ML-r2SCAN with HSE06 band edges gives the Hf2Au/AlGaSb2(001) contact (remark: this method failed a lab check) an electron barrier of 0.4 eV.
ML-r2SCAN with HSE06 band edges gives HfCo on Si(111), with segregated S (remark: this method failed a lab check) an electron barrier of 0.4 eV.
ML-r2SCAN with HSE06 band edges gives TiPt8 on AlN(000-1) (remark: this method failed a lab check) an electron barrier of 2.6 eV.
ML-r2SCAN with HSE06 band edges predicts that the PdBi2/Si(111) contact (remark: this method failed a lab check) has an electron barrier of 0.6 eV.
ML-r2SCAN with HSE06 band edges gives WB2 on Si(111), with segregated W (remark: this method failed a lab check) an electron barrier of 0.6 eV.
ML-r2SCAN with HSE06 band edges gives the Ti2AlC/InAlP2(110) contact (remark: this method failed a lab check) an electron barrier of 0.8 eV.
ML-r2SCAN with HSE06 band edges predicts that the Hf5Sn3/GaP(001) contact (remark: this method failed a lab check) has an electron barrier of 1.1 eV.
ML-r2SCAN with HSE06 band edges gives the Au3Zn/GaAs(001) contact (remark: this method failed a lab check) an electron barrier of 0.8 eV.